Values estimated by a neural network for materials that may not exist:

compound	symmetry	functional	static permittivity
Mg$_{13}$Se$_7$S$_6$	R-3m	ML-r2SCANh	15.4